Estimated by a model fitted to DFT

## InGaZnO4 in P2/m, Si on the Zn sublattice adjacent to Al occupying one Zn site, an ordered alloy
ML-predicted HSE06 results
binding energy in the neutral charge state: -0.64 eV

## sphalerite ZnTe, nearest-neighbour configuration of the Hf-on-Zn substitution and interstitial Be
surrogate HSE06 results
equilibrium binding energy at the conduction band's bottom: 0.48 eV